Estimated by a model fitted to DFT

Crystal & Functional & Remark & Result \\
\hline
Cmmm Ta5B6(010) on P6/mmm ScB2(10-11) & ML-predicted r²SCAN+rVV10 & - & ideal work of separation (W$_{sep}$) 4.74 J m⁻² \\
cubic KBr(100) on a β-BeO$_2$H$_2$(001) substrate & ML-predicted r²SCAN+rVV10 & - & ideal work of separation (W$_{sep}$) 0.41 J m⁻² \\
tetragonal RbAgO(110) on a tetragonal SnF$_4$(001) substrate & ML-predicted r²SCAN+rVV10 & - & ideal work of separation (W$_{sep}$) 0.46 J m⁻² \\
hexagonal TaB$_2$(10$\bar{1}$1) on a monoclinic CoGe(001) substrate & ML-predicted r²SCAN+rVV10 & - & ideal work of separation (W$_{sep}$) 3.55 J m⁻² \\
P63/mmc Ta2GaC(0001) on P63/mmc Sr(0001) & ML-predicted r²SCAN+rVV10 & - & ideal work of separation (W$_{sep}$) 2.45 J m⁻² \\
tetragonal FePt(001) on a D03 LaMg$_3$(100) substrate & ML-predicted r²SCAN+rVV10 & - & ideal work of separation (W$_{sep}$) 3.17 J m⁻² \\
tetragonal Zr$_5$Te$_4$(110) on a cubic SiGe(110) substrate & ML-predicted r²SCAN+rVV10 & this method failed a lab check: work of separation & ideal work of separation (W$_{sep}$) 1.17 J m⁻² \\
monoclinic TaAs$_2$(10$\bar{1}$) on a MAX-phase Zr$_2$InN(0001) substrate & ML-predicted r²SCAN+rVV10 & - & ideal work of separation (W$_{sep}$) 3.24 J m⁻² \\
tetragonal Ir$_3$Si(101) on a cubic MgAg(111) substrate & ML-predicted r²SCAN+rVV10 & - & ideal work of separation (W$_{sep}$) 3 J m⁻² \\
cubic Fe(110) on an orthorhombic Mo$_2$C(010) substrate & ML-predicted r²SCAN+rVV10 & - & ideal work of separation (W$_{sep}$) 4.56 J m⁻² \\
Fm-3m LaBi(100) on Fd-3m LuIr2(100) & ML-predicted r²SCAN+rVV10 & - & ideal work of separation (W$_{sep}$) 2.1 J m⁻² \\
Pa-3 PdAs2(100) on Fd-3m LaRu2(100) & ML-predicted r²SCAN+rVV10 & - & ideal work of separation (W$_{sep}$) 2.83 J m⁻² \\
hexagonal Ti(10$\bar{1}$1) on a tetragonal Ti$_5$Se$_4$(110) substrate & ML-predicted r²SCAN+rVV10 & - & ideal work of separation (W$_{sep}$) 2.7 J m⁻² \\
hexagonal Ti(0001) on an orthorhombic Hf$_3$AlN(010) substrate & ML-predicted r²SCAN+rVV10 & - & ideal work of separation (W$_{sep}$) 4.01 J m⁻² \\
Pmc21 AlGaN2(010) [wurtzite (10-10)] on Pnma BaI2(001) & ML-predicted r²SCAN+rVV10 & - & ideal work of separation (W$_{sep}$) 0.69 J m⁻² \\
orthorhombic CaAg(001) on an orthorhombic AgCu$_2$PS$_4$(010) substrate & ML-predicted r²SCAN+rVV10 & this method failed a lab check: work of separation & ideal work of separation (W$_{sep}$) 1.44 J m⁻² \\
Al(001) on HfO2(−111) (baddeleyite structure) & ML-predicted r²SCAN+rVV10 & this method failed a lab check: a work of adhesion's change between two substrates & separation work 1.19 J m⁻² \\
orthorhombic BaBr$_2$(001) on an orthorhombic PbBr$_2$(001) substrate & ML-predicted r²SCAN+rVV10 & - & ideal work of separation (W$_{sep}$) 0.59 J m⁻² \\
I4/m Ti5Se4(110) on Cmcm VB(111) & ML-predicted r²SCAN+rVV10 & - & ideal work of separation (W$_{sep}$) 2.14 J m⁻² \\
hexagonal VP(10$\bar{1}$0) on a tetragonal VNi$_3$(001) substrate & ML-predicted r²SCAN+rVV10 & - & ideal work of separation (W$_{sep}$) 4.11 J m⁻² \\
Sb(0001) on VSi2(0001) (C40 structure) & ML-predicted r²SCAN+rVV10 & this method has passed no lab check, and failed one on pairs that react & separation work 1.25 J m⁻² \\
face-centered cubic Pt(111) on a monoclinic NbTe$_2$(20$\bar{1}$) substrate & ML-predicted r²SCAN+rVV10 & - & ideal work of separation (W$_{sep}$) 1.65 J m⁻² \\
orthorhombic YGe$_3$(010) on a tetragonal Sn(100) substrate & ML-predicted r²SCAN+rVV10 & - & ideal work of separation (W$_{sep}$) 1.87 J m⁻² \\
Rh(111) on NiSi(011) (MnP structure) & ML-predicted r²SCAN+rVV10 & this method has passed no lab check, and failed one on pairs that react & separation work 4.38 J m⁻² \\
Pna21 BiInO3(110) on P-4m2 AlInAs2(001) [zincblende (100)] & ML-predicted r²SCAN+rVV10 & - & ideal work of separation (W$_{sep}$) 1.12 J m⁻² \\
Ni(111) on TiSi-ended Ti5Si3(10−11) (Mn5Si3 structure) & ML-predicted r²SCAN+rVV10 & this method has passed no lab check, and failed one on pairs that react & separation work 4.01 J m⁻² \\
orthorhombic Ca$_2$Si(001) on a rhombohedral B(01$\bar{1}$2) substrate & ML-predicted r²SCAN+rVV10 & - & ideal work of separation (W$_{sep}$) 2.31 J m⁻² \\
tetragonal YB$_4$(100) on a cubic Fe(110) substrate & ML-predicted r²SCAN+rVV10 & - & ideal work of separation (W$_{sep}$) 2.64 J m⁻² \\
trigonal MgO$_2$H$_2$(0001) on a tetragonal BaO$_2$(110) substrate & ML-predicted r²SCAN+rVV10 & - & ideal work of separation (W$_{sep}$) 0.63 J m⁻² \\
P-3m1 Sc2C(01-11) on F-43m CdSe(110) & ML-predicted r²SCAN+rVV10 & this method failed a lab check: work of separation & ideal work of separation (W$_{sep}$) 1.76 J m⁻² \\
I4/mmm NbGa3(112) on Pm-3n Nb3Te(110) & ML-predicted r²SCAN+rVV10 & - & ideal work of separation (W$_{sep}$) 4.15 J m⁻² \\
AlB2-type ThNi$_2$(10$\bar{1}$1) on a hexagonal TiB$_2$(0001) substrate & ML-predicted r²SCAN+rVV10 & - & ideal work of separation (W$_{sep}$) 4.97 J m⁻² \\